Estimates from a network trained on simulations for materials that may not exist:

Ca2Ru3IrGe4 in P-4m2
functional: ML-r²SCAN
lowest plasmon energy: 17 eV

Ca2Ni in C2/m
functional: ML-r2SCAN+rVV10
lowest plasmon energy: 8 eV

Ni5MgGa2 in Immm
functional: ML-r²SCAN
lowest plasmon energy: 15 eV

La6Al7As8Pt7 in C2/m
functional: ML-r²SCAN
lowest plasmon energy: 15 eV

Y4PdGe8 in Pmm2
functional: ML-r²SCAN
lowest plasmon energy: 16 eV

Mn4AlSnGe in P4mm
functional: ML-r²SCAN
lowest plasmon energy: 16 eV

BaLa3Y2In9 in I4mm
functional: ML-r²SCAN
lowest plasmon energy: 11 eV

SiNbMoMn in P4mm
functional: ML-r²SCAN
lowest plasmon energy: 21 eV